To the reader: each result here is what a machine-learned model estimates the named functional would give, not a calculation or measurement. Some random noise has been added.

The estimated r2SCAN+rVV10 result for the relaxed adhesion energy (work per area to split the interface, minimized over which surface keeps the impurity) of the interface between Nb(110) and Mo2C(111) containing 4.1 Mg atoms per square nanometre (remark: this method has passed no lab check, and failed one on pairs that react) is 3.51 J m⁻².
For a system consisting of interstitial Pd bound to a vacancy decorated with one Te on adjacent substitutional sites in diamond-cubic Ge (Fd-3m) (remark: all defects neutral), the estimated HSE06 interstitial trapping energy is 2.7 eV.
For a single MgV defect in diamond-cubic Ge (Fd-3m) with the Cr_i defect attached (remark: all defects neutral), the interstitial trapping energy at the estimated HSE06 level of theory is 2.3 eV.
Estimated r²SCAN | Pb(001) on TaSi2(11-21) with 1.50 ML of Cl where the two meet (remark: not checked against measurements) | work of adhesion (energy per area to part the interface into relaxed surfaces, leaving the impurity where the energy is lower) | 0.7 J m⁻²
Our estimated HSE06 estimate of the pair binding energy (neutral pair from neutral constituents, energy cost of separating the pair) for a defect pair of a Hf dopant on a Ga site and a Re dopant on a Ga site in zinc blende GaAs (F-43m) is about 0.6 eV.
For the Zn(0001)/V-ended V3Si(111) stack with S at 10.6 atoms per nm² between the layers (remark: this method has passed no lab check, and failed one on pairs that react), we find the estimated r2SCAN+rVV10 work of separation (relaxed, with the impurity staying on whichever surface gives the lower energy) to be about 0.78 J m⁻².
Going by estimated HSE06, the pairing energy (> 0 is attractive) for neutral defects for substitutional Ca next to substitutional Bi in diamond-cubic germanium should be 1.90 eV.
